monoclinic Rb$_2$Fe$_2$O$_3$(001) (Cm, No. 8)
functional: ML-r2SCAN
ionization energy: 1.30 eV

Bi(0001) on ilmenite-type MgTiO$_3$(0001)
functional: ML-r²SCAN+rVV10
remark: this method failed a lab check
work of separation: 0.39 J/m²

largely disordered HfPt–Al$_2$O$_3$ interface
functional: ML-r2SCAN
remark: a learned potential made the glass; this method failed a lab check
effective work function: 3.80 eV

Cs2Ir2Pd4P5 (I4/mmm), (001) surface
functional: ML-PBEsol
surface energy: 0.32 J/m²

ZnGeAs2 (I-42d), (110) surface, from the bulk band edges
functional: ML-HSE06
ionization energy: 5.22 eV

orthorhombic Sr$_4$PdAl$_3$(001) (Pmm2, No. 25)
functional: ML-r2SCAN
adsorption energy of H2O by r2SCAN: -0.75 eV

Ti2Pd on InAlAs2(001)
functional: ML-r²SCAN with HSE06 band edges
remark: this method failed a lab check
electron barrier: 0.46 eV

CdSe$_{0.0625}$Te$_{0.9375}$/AlSb heterostructure, pseudomorphic on MgS$_{0.0625}$Te$_{0.9375}$(110)
functional: ML-HSE06+SOC
remark: this method failed a lab check
hole barrier from the first layer into the second: -0.43 eV

zirconium lanthanum yttrium oxynitride glass (La/(Zr+La+Y) = 0.21, Y/(Zr+La+Y) = 0.06, N/(N+O) = 0.18)
functional: ML-r²SCAN+rVV10
remark: a learned potential made the glass
Young's modulus: 122 GPa

hexagonal Er$_5$Ge$_3$Si(10$\bar{1}$1) (P6$_3$/mcm, No. 193)
functional: ML-r2SCAN
surface energy: 1.27 J/m²

monoclinic Mn$_2$TiO$_5$ (P2/c, No. 13)
functional: ML-r²SCAN+rVV10
estimated band gap: 0.71 eV

CdIn4P4Se (R3m), N on Se's site
functional: ML-HSE06
remark: further charges may be stable
transition level above valence band (0/-1): 0.03 eV

Nb$_3$TeBr$_7$ bilayer
functional: ML-r²SCAN+rVV10
remark: this method failed a lab check
work of separation: 0.247 J/m²

triclinic Ra$_3$Cr$_2$In$_2$Pd$_2$O$_{14}$ (P$\bar{1}$, No. 2)
functional: ML-r2SCAN
remark: without LO-TO splitting
highest zone-center phonon: 778 cm⁻¹

Lu$_5$Si$_3$/AlN(10$\bar{1}$0) metal-semiconductor junction
functional: ML-r2SCAN
interface energy: 1.60 J/m²

trigonal RbMgAsBr$_6$ (P312, No. 149)
functional: ML-r²SCAN+rVV10
estimated band gap: 3.41 eV

crystalline Mo$_3$Be–ZrO$_2$ interface
functional: ML-r2SCAN
remark: a learned potential made the glass; this method failed a lab check
effective work function: 3.93 eV

Pt(100)/TiNiSn(110) contact
functional: ML-r²SCAN+rVV10 with HSE06 band edges
remark: this method failed a lab check
electron barrier: 0.14 eV

Ge$_{0.11}$Se$_{0.65}$S$_{0.24}$ glass
functional: ML-r²SCAN+rVV10
remark: a learned potential made the glass
Young's modulus: 11.3 GPa

Cr$_3$C$_2$(001)/Mg$_3$Sb$_2$(10$\bar{1}$1) contact
functional: ML-r²SCAN+rVV10 with HSE06 band edges
remark: this method failed a lab check
electron barrier: -0.13 eV

tetragonal Mg$_2$Cd$_3$O$_5$ (I$\bar{4}$m2, No. 119), antisite cadmium on the oxygen sublattice (Cd$_\text{O}$)
functional: ML-DD-RSH-CAM
remark: further charges may be stable
transition level above valence band (+1/0): 2.85 eV

P4/mmm NbRu(101) on P42/nmc HfO2(100), fit 4
functional: ML-r²SCAN+rVV10 with HSE06 band edges
remark: this method failed a lab check
electron barrier: 1.86 eV

monoclinic GaAl$_2$As$_3$ (Cc, No. 9), antisite arsenic on the gallium sublattice (As$_\text{Ga}$)
functional: ML-HSE06
remark: further charges may be stable
transition level above valence band (0/-1): 2.03 eV

orthorhombic HgZn$_3$Te$_4$ (Pmn2$_1$, No. 31), magnesium at an interstitial site (Mg$_\text{i}$), at the defect's most favorable μ limit
functional: ML-r²SCAN+rVV10 with HSE06 band edges
remark: further charges may be stable
formation energy with Fermi level in mid gap: 2.06 eV